Ba$_2$CaWO$_6$(112) [I4/m] with a ScAlN$_2$(110) [Pmc2$_1$] [wurtzite (10-10)] overlayer
functional: ML-r²SCAN+rVV10
remark: this method failed a lab check
work of separation: 1.82 J/m^2

P-3m1 Ti2O(0001) on I-42d ZnSnAs2(100)
functional: ML-r²SCAN+rVV10
remark: this method failed a lab check
work of separation: 2.99 J/m^2

MoS$_2$(0001) [R3m] with a MgAu(110) [Pm$\bar{3}$m] overlayer
functional: ML-r²SCAN+rVV10
remark: this method failed a lab check
work of separation: 0.59 J/m^2

SiO$_2$(001) [I$\bar{4}$2d] with a NiSi$_2$(110) [Fm$\bar{3}$m] overlayer
functional: ML-r²SCAN+rVV10
remark: this method failed a lab check
work of separation: 1.46 J/m^2

CuAl(001) [C2/m] with a RbErO$_2$(0001) [R$\bar{3}$m] overlayer, fit 2
functional: ML-r²SCAN+rVV10
remark: this method failed a lab check
work of separation: 0.39 J/m^2

SrBi$_2$Ta$_2$O$_9$(100) [Cmc2$_1$] with a Li$_3$NbO$_4$(100) [I$\bar{4}$3m] overlayer
functional: ML-r²SCAN+rVV10
remark: this method failed a lab check
work of separation: 1.00 J/m^2

CdO(11$\bar{2}$0) [P6$_3$mc] with a Ru$_7$B$_3$(11$\bar{2}$0) [P6$_3$mc] overlayer
functional: ML-r²SCAN+rVV10
remark: this method failed a lab check
work of separation: 2.43 J/m^2

RbHoSe$_2$(10$\bar{1}$1) [R$\bar{3}$m] with a PbClF(001) [P4/nmm] overlayer
functional: ML-r²SCAN+rVV10
remark: this method failed a lab check
work of separation: 0.36 J/m^2

ZnSiN$_2$(010) [Pna2$_1$] with a CsAuCl$_3$(001) [I4/mmm] overlayer
functional: ML-r²SCAN+rVV10
remark: this method failed a lab check
work of separation: 0.40 J/m^2

Im-3m K(100) on P42/mnm SnO2(100)
functional: ML-r²SCAN+rVV10
remark: this method failed a lab check
work of separation: 1.36 J/m^2

Cu(100) [Fm$\bar{3}$m] with an YSi(010) [Cmcm] overlayer
functional: ML-r²SCAN+rVV10
remark: this method failed a lab check
work of separation: 2.31 J/m^2

Pm-3m LaPb3(111) on P42/mnm TiO2(110)
functional: ML-r²SCAN+rVV10
remark: this method failed a lab check
work of separation: 1.22 J/m^2

GaN(10$\bar{1}$0) [P6$_3$mc] with a ZnS(110) [F$\bar{4}$3m] overlayer
functional: ML-r²SCAN+rVV10
remark: this method failed a lab check
work of separation: 1.03 J/m^2

Sb$_2$S$_3$(100) [Pnma] with a Pd$_3$Te$_2$(010) [Cmcm] overlayer
functional: ML-r²SCAN+rVV10
remark: this method failed a lab check
work of separation: 0.66 J/m^2

PtS(101) [P4$_2$/mmc] with a ZrSi$_2$(010) [Cmcm] overlayer
functional: ML-r²SCAN+rVV10
remark: this method failed a lab check
work of separation: 2.64 J/m^2

Ga$_2$O$_3$(100) [C2/m] with a LaPd$_3$(110) [Pm$\bar{3}$m] overlayer, fit 2
functional: ML-r²SCAN+rVV10
remark: this method failed a lab check
work of separation: 1.31 J/m^2

HfO$_2$(100) [P4$_2$/nmc] with a NiSi(001) [Pnma] overlayer, fit 2
functional: ML-r²SCAN+rVV10
remark: this method failed a lab check
work of separation: 1.84 J/m^2

I4/m Nb4N5(001) on F-43m BN(100)
functional: ML-r²SCAN+rVV10
remark: this method failed a lab check
work of separation: 3.04 J/m^2

InSb(100) [F$\bar{4}$3m] with a SnS(100) [Pnma] overlayer, fit 2
functional: ML-r²SCAN+rVV10
remark: this method failed a lab check
work of separation: 0.38 J/m^2

AlN(10$\bar{1}$0) [P6$_3$mc] with an AlAsO$_4$(0001) [P3$_1$21] overlayer
functional: ML-r²SCAN+rVV10
remark: this method failed a lab check
work of separation: 2.31 J/m^2

R-3 Pd20Te7(01-12) on Pm-3m BaSnO3(110), fit 2
functional: ML-r²SCAN+rVV10
remark: this method failed a lab check
work of separation: 1.21 J/m^2

SrZn$_2$As$_2$(0001) [P$\bar{3}$m1] with a Cu$_3$Al(100) [Pmmn] overlayer
functional: ML-r²SCAN+rVV10
remark: this method failed a lab check
work of separation: 1.38 J/m^2

CuInSe$_2$(103) [I$\bar{4}$2d] with a LiCl(100) [Fm$\bar{3}$m] overlayer
functional: ML-r²SCAN+rVV10
remark: this method failed a lab check
work of separation: 0.21 J/m^2

Cu$_2$ZnSnS$_4$(001) [I$\bar{4}$] with a TiSi(210) [Pnma] overlayer, fit 3
functional: ML-r²SCAN+rVV10
remark: this method failed a lab check
work of separation: 1.62 J/m^2

ScNiSb(110) [F$\bar{4}$3m] with a Cu(110) [Fm$\bar{3}$m] overlayer
functional: ML-r²SCAN+rVV10
remark: this method failed a lab check
work of separation: 2.60 J/m^2

TiCoSb(110) [F$\bar{4}$3m] with a NiSi(111) [Pnma] overlayer
functional: ML-r²SCAN+rVV10
remark: this method failed a lab check
work of separation: 3.06 J/m^2

SrS(100) [Fm$\bar{3}$m] with a ZnGa$_2$O$_4$(110) [Fd$\bar{3}$m] overlayer
functional: ML-r²SCAN+rVV10
remark: this method failed a lab check
work of separation: 0.92 J/m^2

Fm-3m Cu(111) on P4mm BaTiO3(100)
functional: ML-r²SCAN+rVV10
remark: this method failed a lab check
work of separation: 1.22 J/m^2

Sb$_2$TeS$_2$(001) [P4/nmm] with a NiTe$_2$(0001) [P$\bar{3}$m1] overlayer
functional: ML-r²SCAN+rVV10
remark: this method failed a lab check
work of separation: 0.37 J/m^2

CdSe(10$\bar{1}$0) [P6$_3$mc] with a MgPd(110) [Pm$\bar{3}$m] overlayer
functional: ML-r²SCAN+rVV10
remark: this method failed a lab check
work of separation: 1.13 J/m^2

Co$_2$MnSi(111) [Fm$\bar{3}$m] with a WC(10$\bar{1}$0) [P$\bar{6}$m2] overlayer
functional: ML-r²SCAN+rVV10
remark: this method failed a lab check
work of separation: 5.15 J/m^2

Cmcm NbB(001) on Fm-3m BaS(100)
functional: ML-r²SCAN+rVV10
remark: this method failed a lab check
work of separation: 1.18 J/m^2